1. BaAu2SiS4 (space group C222_1): ML-r²SCAN electron effective mass 0.38 mₑ